These calculated values have been blurred a little, so none is exact.

Approximate r2SCAN (Ansatz, unrelaxed) bulk-to-site segregation energy for the Sn_Si defect at film site 4 of Si/a-Ti0.50Si0.50 interface sample 3 (coordination environment: 7 Ti, 3 Si): about 1.65 eV.
When Sn for Si in plane 1 (site 1, with 3 Ti and 3 Si as neighbours) at a contact of amorphous Ti0.50Si0.50 on Si, sample 7 is treated with approximate r2SCAN (VASP, relaxed), the bulk-to-site segregation energy is about -0.3 eV.
Approximate r2SCAN (VASP, unrelaxed, k points: 2) puts the bulk-to-site segregation energy for Ga for Si in plane 2 (site 2, with 4 Si as neighbours) at a contact of amorphous Ti0.33Si0.67 on Si, sample 4 at -0.5 eV.
The approximate HSE06+SOC bulk-to-site segregation energy for As for Si in plane 2 (site 1, with 4 Si as neighbours) at a contact of amorphous Pt0.50Si0.50 on Si, sample 4 is about -1.1 eV.
Entry for substitutional P on Si site 4 of plane 2, with 4 Si nearest neighbors, in sample 2 of an amorphous Pt0.50Si0.50 contact to Si: approximate r2SCAN (VASP, relaxed) bulk-to-site segregation energy = -1.1 eV.
Property: bulk-to-site segregation energy; system: Sn substituting for Ge in plane 4 (site 5, 1 Ge and 3 Si neighbors) at the a-Ti0.50(Si,Ge)0.50/Si0.5Ge0.5 interface, wide sample 3; approximate r2SCAN (VASP, relaxed) value: about 0.0 eV.
Property: bulk-to-site segregation energy; system: substitutional Sb on Si site 1 of plane 3, with 4 Si nearest neighbors, in sample 3 of an amorphous Ni0.50Si0.50 contact to Si; approximate r2SCAN (VASP, relaxed, force limit: 0.02, k points: 4, spin orbit: False) value: about -0.44 eV.
Approximate HSE06+SOC bulk-to-site segregation energy for Sb in a void of the film (site 1, with 4 Ti and 5 Si as neighbours) at a contact of amorphous Ti0.50Si0.50 on Si, sample 23: -1.22 eV.
Approximate r2SCAN (VASP, unrelaxed, k points: 2) puts the bulk-to-site segregation energy for substitutional P on Si site 2 of plane 2, with 4 Si nearest neighbors, in sample 2 of an amorphous Ni0.50Si0.50 contact to Si at about -0.90 eV.
In the approximate HSE06+SOC description of substitutional Al on Si site 1 (1 Ge and 3 Si neighbors) in layer 5 of the a-Ti0.33(Si,Ge)0.67/Si0.5Ge0.5 interface (sample 4), the bulk-to-site segregation energy is about 0.13 eV.
For the bulk-to-site segregation energy for Se for Si in the film (site 1, with 4 Ti and 3 Si as neighbours) at a contact of amorphous Ti0.50(Si,Ge)0.50 on Si0.5Ge0.5, sample 4, the approximate r2SCAN (VASP, relaxed) value is -2.13 eV.
Modelling the Ga-doped a-Ti0.50(Si,Ge)0.50/Si0.5Ge0.5 contact (wide sample 10, dopant on Si site 1 in plane 1, coordination: 3 Ge + 1 Si) with approximate r2SCAN (VASP, relaxed), one finds that the bulk-to-site segregation energy is -0.59 eV.
With exchange and correlation described by approximate r2SCAN (Ansatz, unrelaxed), the bulk-to-site segregation energy for substitutional P on Si site 2 (2 Ge and 2 Si neighbors) in layer 3 of the a-Ti0.50(Si,Ge)0.50/Si0.5Ge0.5 interface (sample 12) is about -0.5 eV.
Method: approximate HSE06 (Ansatz, unrelaxed); property: bulk-to-site segregation energy; structure: Al_Ge at the a-Ti0.50(Si,Ge)0.50/Si0.5Ge0.5 contact (plane 4, site 3, 1 Ge + 3 Si neighbours, sample 4); value: -0.37 eV.
Evaluating the bulk-to-site segregation energy for substitutional In on Si site 1 of plane 4, with 4 Si nearest neighbors, in sample 2 of an amorphous Ti0.33Si0.67 contact to Si with approximate HSE06+SOC gives about -0.16 eV.
We consider sample 10 of silicon contacted by amorphous Ti0.50Si0.50 with the Si atom at site 2 of plane 1 (adjacent to 2 Ti and 2 Si) replaced by Se, for which the approximate r2SCAN (VASP, relaxed) bulk-to-site segregation energy is about -2.05 eV.
For In for Si in plane 3 (site 1, with 2 Ge and 2 Si as neighbours) at a contact of amorphous Ti0.50(Si,Ge)0.50 on Si0.5Ge0.5, sample 3, the approximate r2SCAN (VASP, relaxed) bulk-to-site segregation energy is -0.5 eV.
